We used a machine-learned model to estimate what the named method would give for every value below; these are not calculations or measurements. Some random noise has been added.

Within ML-r2SCAN, the relaxed separation work for the Ru(0001)/zircon-type YVO4(100) stack with F impurities at 9.0e14 cm⁻² between the layers (remark: not checked against measurements) comes to about 1.2 J/m².
Result for Sn(100) bonded to B-ended HfB2(0001) (aluminium diboride structure) with F at an areal density of 10.8 nm^-2 in between (remark: this method has passed no lab check, and failed one on pairs that react), ML-r2SCAN+rVV10 level, interfacial work of separation: 0.87 J/m2.
At the ML-r2SCAN level, the work of separation (relaxed separated slabs minus the joined interface, per unit area, with the impurity on its preferred side) for W(110) deposited over F at 0.23 monolayer coverage on rock salt-type TiC(110) (remark: not checked against measurements) is 3.1 J/m².
In this work, the impurity-modified work of separation for Pt3Sn(111) deposited over F at an areal density of 8.5 nm^-2 on quartz-type SiO2(0001) (remark: not checked against measurements) at the ML-r2SCAN level is about 0.0 J/m².
The ML-r2SCAN number for the relaxed work of separation of RuAl(110) on tungsten carbide-type MoC(10-10) with 10.9 atoms/nm² of Ti between them (remark: not checked against measurements) is 4.4 J/m2.
Our ML-r2SCAN estimate of the impurity-modified work of separation for a layer of Ir(111) on a substrate of CuAl2-type Ni2B(101) with Al at 2.1 atoms per nm² sandwiched between them (remark: not checked against measurements) is 3.42 J/m².
Entry for Pb(111) deposited over an amount of F equivalent to 1 ML on baddeleyite-type ZrO2(-111) (remark: not checked against measurements): ML-r2SCAN work of separation after relaxation = about 0.8 J/m2.
The table lists the ML-r2SCAN interfacial work of separation (both surfaces relaxed, impurity retained by the one that binds it more strongly) for Re(0001)/NbN(001) (rock salt structure) with 10.3 O atoms per square nanometre between film and substrate (remark: not checked against measurements) as 1.2 J/m².
When the Ir(001)/ZnO(10-10) (wurtzite structure) interface after the addition of 1.2e15 atoms/cm² of C (remark: this method failed a lab check: a work of adhesion's change between two substrates) is treated with ML-r2SCAN+rVV10, the relaxed work of separation (impurity left on the energetically preferred surface) is 1.8 J/m2.
The relaxed work of separation (impurity left on the energetically preferred surface) that ML-r2SCAN assigns to Li(110) deposited over 1.3e15 atoms/cm² of B on HfC(110) (rock salt structure) (remark: not checked against measurements) is about 2.0 J/m².
Q: What is the ML-r2SCAN work of separation (relaxed, with the impurity staying on whichever surface gives the lower energy) for Na(110) on TaB(111) (CrB structure) with Ti at an areal density of 4.9 nm^-2 trapped beneath the film (remark: not checked against measurements)? A: about 1.2 J/m2.
